Within ML-r²SCAN+U+rVV10, the (11-22) surface of CsBiCoCl6 (space group P312) is found to have a surface energy per unit area of 0.23 J/m².

Within ML-r2SCAN, CaPd3As (space group Aea2, #41) is found to have a modulus of elasticity in shear of 34.4 GPa.

Within ML-r2SCAN, the (021) surface of Hg2TaN3 (space group Cmc21) is found to have a valence band maximum below the vacuum level of 5.43 eV.

Within ML-r²SCANh, Th3PoO8 (space group Cm, #8) (remark: without LO-TO splitting) is found to have a highest Γ-point phonon frequency of 647 1/cm.

Within ML-r²SCAN+rVV10 with HSE06 band edges, WSi2N4 monolayer in contact with TiS2 (remark: this method failed a lab check) is found to have an Ec − EF at the interface of 2.38 eV.

Ca2(CN2)Cl2 (space group C2/m, #12) was studied in ML-r2SCAN, where its mh* equals 2.83 mₑ.

Within ML-r2SCAN, BaCa2AgAu (space group I4mm, #107) is found to have a plasma frequency of 3.35 eV.

Within ML-HSE06 with spin–orbit coupling, GaP/ZnSe on GaAs(001) (remark: this method failed a lab check) is found to have a barrier height for holes going from GaP to ZnSe of 0.57 eV.

A neutral vacant Y site in YTaO4 (yttrium tantalate) (space group C2/c, #15) (Y-rich chemical potentials) was studied in ML-r2SCAN, where its energy of formation equals 15.18 eV.

Sr3Au4Pb (space group Cmcm) was studied in ML-r2SCAN, where its ρ(300 K) equals 54 uOhm cm.

Co-Mo-B amorphous alloy (21 at.% Mo and 12 at.% B, balance Co) was studied in ML-r2SCAN (remark: a learned potential made the glass; the modulus is about 15% above a fully relaxed glass's), where its Young modulus equals 177 GPa.

ScCu2Zn4 (space group I4/mmm, #139) was studied in ML-r2SCAN, where its estimated energy gap equals 0.00 eV.